These calculated values have been blurred a little, so none is exact.

Approximate HSE06 + SOC | the GaAs/In<sub>0.0625</sub>Al<sub>0.25</sub>Ga<sub>0.6875</sub>As heterojunction, coherently strained to (001)-oriented GaAs | hole barrier from the first layer into the second | about 0.0 eV
The approximate dielectric-dependent hybrid + SOC number for the hole barrier from the first layer into the second of the Ca<sub>0.5</sub>Pb<sub>0.5</sub>TiO<sub>3</sub>/KTa<sub>0.5</sub>Nb<sub>0.5</sub>O<sub>3</sub> heterojunction, coherently strained to (001)-oriented KTa<sub>0.5</sub>Nb<sub>0.5</sub>O<sub>3</sub> is 1.27 eV.
The table lists the approximate dielectric-dependent hybrid + SOC hole barrier from the first layer into the second for the Na<sub>0.5</sub>Ag<sub>0.5</sub>NbO<sub>3</sub>/K<sub>0.5</sub>Na<sub>0.5</sub>SbO<sub>3</sub> heterojunction, coherently strained to (001)-oriented Na<sub>0.5</sub>Ag<sub>0.5</sub>NbO<sub>3</sub> as about 1.51 eV.
With exchange and correlation described by approximate HSE06 + SOC, the hole barrier from the first layer into the second for the AlAsSb (Sb content 31.25%)/GaAsSb (Sb content 37.5%) heterojunction, coherently strained to (001)-oriented GaAs<sub>0.625</sub>Sb<sub>0.375</sub> is -0.5 eV.
With the approximate HSE06 + SOC functional, the hole barrier from the first layer into the second for the MgS/Zn<sub>0.5625</sub>Mg<sub>0.4375</sub>S<sub>0.75</sub>Te<sub>0.25</sub> heterojunction, coherently strained to (001)-oriented GaAs works out to -1.73 eV.
Based on approximate HSE06 + SOC, the hole barrier from the first layer into the second for Si0.5625Ge0.4375/Si0.8125Ge0.1875 on Si0.25Ge0.75(110) is estimated at about 0.04 eV.
If approximate HSE06 + SOC is used for the InP/In<sub>0.4375</sub>Al<sub>0.3125</sub>Ga<sub>0.25</sub>As heterojunction, coherently strained to (001)-oriented InP, the resulting hole barrier from the first layer into the second is -0.22 eV.
In this work, the hole barrier from the first layer into the second for In0.1875Ga0.8125N/Al0.0625Ga0.9375N on ZnO(0001) (remark: this method failed a lab check: barrier for holes) at the approximate HSE06 + SOC level is about 0.28 eV.
With the approximate HSE06 + SOC functional, the hole barrier from the first layer into the second for the InGaAs (In content 93.75%)/GaSb heterojunction, coherently strained to (001)-oriented GaSb works out to about -0.48 eV.
When the LaScO<sub>3</sub>/La<sub>0.5</sub>Bi<sub>0.5</sub>Al<sub>0.25</sub>Sc<sub>0.75</sub>O<sub>3</sub> heterojunction, coherently strained to (001)-oriented La<sub>0.5</sub>Bi<sub>0.5</sub>Al<sub>0.25</sub>Sc<sub>0.75</sub>O<sub>3</sub> is treated with approximate dielectric-dependent hybrid + SOC, the hole barrier from the first layer into the second is -0.9 eV.
Density functional theory with approximate dielectric-dependent hybrid + SOC puts the hole barrier from the first layer into the second for SrTiO3/La0.5Bi0.5InO3 on LaAl0.5Y0.5O3(001) at about -0.50 eV.
Modelling the InGaAs (In content 43.75%)/InAsP (P content 50%) heterojunction, coherently strained to (001)-oriented InP with approximate HSE06 + SOC, one finds that the hole barrier from the first layer into the second is 0.06 eV.
The approximate HSE06 + SOC number for the hole barrier from the first layer into the second of the HgZnTe (Hg content 50%)/CdTe heterojunction, coherently strained to (001)-oriented CdTe is about 0.5 eV.
Based on approximate HSE06 + SOC, the hole barrier from the first layer into the second for the InAlAs (In content 62.5%)/InGaP (In content 87.5%) heterojunction, coherently strained to (001)-oriented InP is estimated at 0.1 eV.
Question: For the SiGe (Ge content 37.5%)/Si heterojunction, coherently strained to (001)-oriented Si<sub>0.25</sub>Ge<sub>0.75</sub>, what is the hole barrier from the first layer into the second in approximate HSE06 + SOC? Answer: 0.35 eV.
In approximate HSE06 + SOC, the hole barrier from the first layer into the second associated with the GaAs/AlPSb (Sb content 25%) heterojunction, coherently strained to (110)-oriented GaAs is 0.25 eV.
The hole barrier from the first layer into the second for In0.0625Al0.5Ga0.4375N/AlN on Al0.375Ga0.625N(0001) (remark: this method failed a lab check: barrier for holes), according to approximate HSE06 + SOC, is about 0.3 eV.
System: the HgMgSe (Hg content 12.5%)/InAs heterojunction, coherently strained to (110)-oriented CdS<sub>0.25</sub>Se<sub>0.75</sub>; functional: approximate HSE06 + SOC; hole barrier from the first layer into the second: about -1.4 eV.
